Surrogate-model predictions

At the estimated HSE06 level, a nearest-neighbor pair of Ge substituting for Zr and Ag in place of one Hf atom in HfZrO4 (space group Pc) (an ordered alloy) shows a binding energy (positive if they attract) (Ag_Hf(-1) + Ge_Zr(0) → Ag_Hf–Ge_Zr(-1)) of 0.58 eV.
At the ML-predicted HSE06 level, one C atom in place of a host Zn atom immediately neighbouring the Si-on-Zn substitution in wurtzite ZnO shows a binding energy (positive if they attract) (between neutral defects) of 0.89 eV.
According to ML-estimated HSE06, B on Ge's site next to Be on Ge's site in zinc-blende SiGe (space group F-43m) (an ordered alloy) has a pair binding energy at total charge -3 of -0.7 eV.
According to surrogate HSE06, the first-neighbour pair formed by Cl on the O sublattice and one Fe atom in place of a host Ti atom in tetragonal SrTiO3 has a pair binding energy for a Fermi level at mid-gap of 0.16 eV.
According to ML-predicted HSE06, a nearest-neighbor pair of a F_C substitution and an Al_C substitution in diamond (C) has a pair binding energy at total charge -2 of 3.39 eV.
At the estimated HSE06 level, Sn substituting for Ga directly beside F on the N sublattice in wurtzite GaN shows a complex binding energy with E_F at the valence band's top of -1.38 eV.
According to ML-predicted HSE06, Co at an interstitial site paired with Pt substituting for Si at nearest-neighbour distance in silicon has a binding energy of the pair in charge state +1 of 0.63 eV.
At the ML-predicted HSE06 level, carbon substituting for gallium paired with lithium at a gallium site in β-Ga2O3 shows a charge-conserving binding energy for C_Ga(+1) + Li_Ga(-1) → C_Ga–Li_Ga(0) of 1.36 eV.
At the estimated HSE06 level, the Li_Al substitutional defect with the Sn_Al substitutional defect as its nearest neighbour in wurtzite AlN shows a fixed-charge binding energy for Li_Al(0) + Sn_Al(+1) → Li_Al–Sn_Al(+1) of 0.31 eV.
According to estimated HSE06, the F_O-S_O complex in α-quartz SiO2 has a binding energy of the complex formed via F_O(+1) + S_O(+1) → F_O–S_O(+2) of -0.47 eV.
At the ML-estimated HSE06 level, the Sc_Sn-F_i pair in α-SnO (space group P4/nmm) shows a fixed-charge binding energy (q = -2) of 0.15 eV.
According to ML-predicted HSE06, N on Ge's site next to interstitial Cu in diamond-cubic Ge has a binding energy (Fermi level at mid-gap) of 1.11 eV.
At the ML-predicted HSE06 level, Mo substituting for La next to a Sc_La substitution in hexagonal La2O3 shows an equilibrium binding energy at mid-gap of 0.23 eV.
At the ML-estimated HSE06 level, a nearest-neighbor pair of Te on the O site and a Si atom occupying a Hf site in baddeleyite-type HfO2 shows a binding energy (positive if they attract) (Si_Hf(0) + Te_O(+4) → Si_Hf–Te_O(+4)) of 3.15 eV.
According to ML-HSE06, B on Si's site next to Bi on Si's site in 4H-SiC (space group P63mc) has an association energy for B_Si(-1) + Bi_Si(+1) → B_Si–Bi_Si(0) of 0.75 eV.
At the estimated HSE06 level, the Mg_In-W_In pair in crystalline InGaZnO4, with Ga and Zn ordered in rows shows a binding energy for Mg_In(-1) + W_In(+3) → Mg_In–W_In(+2) of 1.13 eV.
According to ML-estimated HSE06, P at a site normally held by Mg paired with the N-on-O substitution at nearest-neighbour distance in MgO (space group Fm-3m) has a binding energy with the Fermi level at the valence band's top of -0.82 eV.
At the ML-estimated HSE06 level, B substituting for Ga immediately neighbouring the Hf_Ga substitutional defect in zinc-blende GaAs shows a binding energy at E_F = mid-gap of 0.03 eV.
According to ML-estimated HSE06, F on O's site next to interstitial C in rutile SnO2 (space group P42/mnm) has an energy gain upon F_O(+1) + C_i(+2) → F_O–C_i(+3) of -0.43 eV.
According to ML-estimated HSE06, a nearest-neighbor pair of an extra, interstitial iron atom and a fluorine atom at an interstitial site in In0.5Ga0.5As, with In and Ga in alternate (001) planes (the real alloy is mostly random) has a neutral binding energy of 1.1 eV.
At the estimated HSE06 level, Al on the In sublattice in the first coordination shell of substitutional Sb on the In site in bixbyite In2O3 shows a neutral-state association energy of 0.07 eV.
According to surrogate HSE06, a single Zr atom replacing Si as a nearest neighbour of the Fe interstitial in sinoite (Si2N2O) has a neutral complex dissociation energy of 0.7 eV.
At the surrogate HSE06 level, the As_S-Cl_S pair in 2H-MoS2 (space group P63/mmc) shows a reaction energy gain for As_S(-1) + Cl_S(0) → As_S–Cl_S(-1) of 0.06 eV.
According to surrogate HSE06, Na on Zr's site next to interstitial N in monoclinic ZrO2 (space group P21/c) has a defect-pair binding energy for Na_Zr(-1) + N_i(+3) → Na_Zr–N_i(+2) of 2.17 eV.